ML estimates (not calculations).

Task: estimate the ML-r2SCAN+rVV10 result for an In(101) coating on Ta3N5(110) (remark: this method failed a lab check).
Answer: ideal work of separation 0.85 J m-2

Task: estimate the ML-r2SCAN+rVV10 result for LiPbCl3 (Pnma).
Answer: hole effective mass 1.84 mₑ

Q: What does ML-DFT (r2SCAN) give for PrGeH (Cmcm)?
A: The rigidity modulus is 52 GPa.

Task: estimate the ML-DFT (r2SCAN) result for BePO2N (P1).
Answer: bulk modulus B0 137 GPa